{"compound": "Sr3In4Si6Ni2", "space_group": "P42/mnm, tetragonal", "method": "ML-DFT-r2SCAN", "opaque-surface solar absorptance α_sol [%]": 41.7}
{"compound": "YPd6Sn", "space_group": "P4/mmm, tetragonal", "method": "ML-DFT-r2SCAN", "opaque-surface solar absorptance α_sol [%]": 42.4}
{"compound": "Ag2ScSb2S6", "space_group": "P-31m, trigonal", "method": "ML-DFT-r2SCAN", "opaque-surface solar absorptance α_sol [%]": 64.5}
{"compound": "Rh8I2Ge", "space_group": "C2/m, monoclinic", "method": "ML-DFT-r2SCAN", "opaque-surface solar absorptance α_sol [%]": 35.4}
{"compound": "Eu2SbCl", "space_group": "R-3m, rhombohedral", "method": "ML-r²SCAN+rVV10", "opaque-surface solar absorptance α_sol [%]": 72.5}
{"compound": "Pd8ZrZn2", "space_group": "C2/m, monoclinic", "method": "ML-DFT-r2SCAN", "opaque-surface solar absorptance α_sol [%]": 38.7}
{"compound": "Ti5Ru6Hf", "space_group": "Immm, orthorhombic", "method": "ML-DFT-r2SCAN", "opaque-surface solar absorptance α_sol [%]": 43.6}
{"compound": "Zr3CuPd2Pt3", "space_group": "P4/nmm, tetragonal", "method": "ML-DFT-r2SCAN", "opaque-surface solar absorptance α_sol [%]": 47.7}
{"compound": "CaLaCuPt", "space_group": "F-43m, cubic", "method": "ML-DFT-r2SCAN", "opaque-surface solar absorptance α_sol [%]": 44.0}
{"compound": "La3NdBi4", "space_group": "Cmmm, orthorhombic", "method": "ML-r²SCAN+rVV10", "opaque-surface solar absorptance α_sol [%]": 59.7}
{"compound": "LaGa4Zn5", "space_group": "P4/mmm", "method": "ML-DFT-r2SCAN", "opaque-surface solar absorptance α_sol [%]": 29.9}
{"compound": "ScMgSe6", "space_group": "Amm2, orthorhombic", "method": "ML-r²SCAN+rVV10", "opaque-surface solar absorptance α_sol [%]": 39.9}